# Learned estimates of DFT results for materials that may not exist

Q: What does ML-DFT-HSE06 give for PbMoSbO4 [Cm]?
A: The electronic permittivity is 6.7.

Q: What does ML-HSE06 with spin–orbit coupling give for the junction between SiGe (Ge content 90.625%) and AlGaAs (Al content 25%), strained to InP (001) (remark: this method failed a lab check)?
A: The electron barrier from the first layer into the second is 0.2 eV.

Q: What does ML-r2SCAN with hybrid band edges give for amorphous Ge0.8Ti0.2O2 on 4H-SiC (remark: a learned potential made the glass; this method failed a lab check)?
A: The electron barrier is 0.5 eV.

Q: What does ML-r2SCAN+rVV10 give for tetragonal Ag$_{2}$Ru$_{4}$Bi$_{3}$Sb [P$\bar{4}$m2]?
A: The plasma frequency is 2.9 eV.

Q: What does ML-DFT-r2SCAN give for La3YMg3N6 [Fm-3m]?
A: The mean lattice thermal conductivity with one isotope of each element at 300 K by the Boltzmann equation in r2SCAN is 3 W/(m K).

Q: What does ML-DFT-r2SCAN give for a film of Sc$_{5}$Si$_{3}$ on diamond(100)?
A: The interface energy is 3.3 J/m².

Q: What does ML-r2SCAN with HSE06 band edges give for a film of ScGe on InGaAs$_{2}$(001) (remark: this method failed a lab check)?
A: The electron barrier is -0.3 eV.

Task: estimate the ML-DFT-r2SCAN result for a (01$\bar{1}$8) slab of rhombohedral PdTi$_{2}$AsAg$_{2}$ [R$\bar{3}$m].
Answer: work function 4.2 eV

Q: What does ML-r2SCAN+rVV10 give for triclinic Si$_{2}$H$_{8}$ZnN$_{4}$O$_{8}$Tc$_{2}$S$_{2}$ [P$\bar{1}$]?
A: The mean electron effective mass is 12 electron masses.

Q: What does ML-r2SCAN+rVV10 give for melt-quenched amorphous In–Ge–Se (7 at.% In, 27 at.% Ge and 66 at.% Se) (remark: a learned potential made the glass)?
A: The formation energy is -0.2 eV/atom.

Q: What does ML-r2SCAN+rVV10 with HSE06 band edges give for the SiSe$_{2}$(110)/Cs$_{2}$TeCl$_{6}$(110) interface?
A: The valence offset (film less substrate) is 0.6 eV.

Task: estimate the ML-DFT-r2SCAN result for monoclinic Na$_{4}$GeO$_{4}$ [C2/c].
Answer: static dielectric constant 6.3

Q: What does ML-DFT-HSE06 give for orthorhombic Na$_{2}$Ca(PO$_{4}$)F [Pnma]?
A: The electronic permittivity is 2.3.

Task: estimate the ML-r2SCAN+rVV10 with HSE06 band edges result for Co$_{Bi}$ in rhombohedral BiScTe$_{3}$ [R3m] (defect formation energy minimized over growth conditions) (remark: further charges may be stable).
Answer: formation energy with Fermi level in mid gap 0.6 eV

Task: estimate the ML-r2SCAN+rVV10 with HSE06 band edges result for the HfSiO$_{4}$(100)/PbS(111) interface.
Answer: valence offset (film less substrate) -4.9 eV

Q: What does ML-HSE06+D3 give for rhombohedral Bi$_{2}$Te$_{2}$Se [R$\bar{3}$m]?
A: The formation energy is -0.3 eV per atom.